{"compound": "MnAlSi2", "space_group": "C2/m", "system": "(021) surface", "method": "ML-r2SCAN+rVV10", "surface formation energy [J/m^2]": 1.79}
{"compound": "BeP₂", "space_group": "Pna2₁", "system": "(100) facet", "method": "ML-DFT-r2SCAN", "surface formation energy [J/m^2]": 0.87}
{"compound": "Sc₅BS₄", "space_group": "I4/m", "system": "(001) facet", "method": "ML-DFT-r2SCAN", "surface formation energy [J/m^2]": 0.76}
{"compound": "Ni₂PtIrO₈", "space_group": "Cmmm", "system": "(131) facet", "method": "ML-DFT-r2SCAN", "surface formation energy [J/m^2]": 1.26}
{"compound": "Al₂SeS", "space_group": "R3m", "system": "(11-20) facet", "method": "ML-DFT-r2SCAN", "surface formation energy [J/m^2]": 0.79}
{"compound": "Ni₃Au₂", "space_group": "C2/m", "system": "(310) facet", "method": "ML-DFT-r2SCAN", "surface formation energy [J/m^2]": 1.31}
{"compound": "inverse spinel NiGa₂O₄", "space_group": "P4₁22", "system": "(210) facet", "method": "ML-DFT-r2SCAN", "surface formation energy [J/m^2]": 1.71}
{"compound": "Mg₈Be₈PbSn₁₅P₃₂", "space_group": "P1", "system": "(100) facet", "method": "ML-DFT-r2SCAN", "surface formation energy [J/m^2]": 0.85}